# Output of a DFT surrogate for materials that may not exist (not calculations)

| Crystal | Space group | Theory | Remark | Result |
|---|---|---|---|---|
| BaMoTeO5F2 | P-1 | ML-HSE06 | - | predicted band gap 4.05 eV |
| K(100) on top of PbS(100) | - | ML-r²SCAN+rVV10 | this method failed a lab check | work of separation 0.50 J/m2 |
| orthorhombic BaCaH (2 1 1) | Pnma | ML-r2SCAN | - | specific surface energy 0.42 J/m2 |
| triclinic Cu6Ga3Nb7O37Te3 | P-1 | ML-r²SCAN+U and HSE06 | - | optical dielectric constant 4.68 |
| tetragonal Cl4ORe | I4 | ML-r2SCAN | - | total (electronic + ionic) dielectric constant 6.15 |
| rhombohedral C3ReW2 (01-12) | R32 | ML-r2SCAN | - | specific surface energy 3.62 J/m2 |
| CaZrSb2 | R3m | ML-r²SCAN+rVV10 | - | bulk elastic modulus 59 GPa |
| triclinic C10H9NO3 | P-1 | ML-r²SCAN+rVV10 | - | predicted band gap 2.61 eV |